Approximate values: calculated results with some random noise added.

Question: For interstitial Au diffusion in rhombohedral LaAlO3 (R-3c, rhombohedral, q=-1), what is the upper bound to the energy barrier for migration in three dimensions in approximate r2SCAN? Answer: about 1.00 eV.
Approximate r2SCAN puts the upper bound to the energy barrier for migration in three dimensions for interstitial Ru diffusion in corundum Al2O3 (R-3c, rhombohedral, q=+1, unpaired electrons: 1) at about 2.92 eV.
When interstitial Cu diffusion in rutile GeO2 (P42/mnm, tetragonal, q=+2, unpaired electrons: 1) is treated with approximate r2SCAN, the upper bound to the energy barrier for migration in three dimensions is about 2.05 eV.
Within the approximate r2SCAN approximation, the upper bound to the energy barrier for migration in three dimensions for vacancy-mediated C diffusion on the N sublattice in orthorhombic Si2N2O (Cmc21, orthorhombic, q=0) takes the value about 7.33 eV.
As for interstitial Al diffusion in hexagonal La2O3 (P-3m1, trigonal, q=+1) (remark: The lowest form's or the saddle's largest moves, in the smaller cell and then in HSE06, add up to over 0.8 Å, so HSE06's value is less sure), the upper bound to the energy barrier for migration in three dimensions with approximate r2SCAN comes out at 1.8 eV.
Next is interstitial In diffusion in θ-Al2O3 (C2/m, monoclinic, q=+3) (remark: The r2SCAN search in the smaller supercell gave a path whose top lies 0.5 eV above this path's highest saddle in that same cell; In r2SCAN a form with the displaced host atom further from the guest, or the host further rearranged, lies up to 0.5 eV below the lowest compact form; The r2SCAN search in 100 sites also met a path whose top is at only about 0.8 eV), where approximate r2SCAN puts the upper limit of the migration energy within the (2 0 -1) plane at about 2.0 eV.
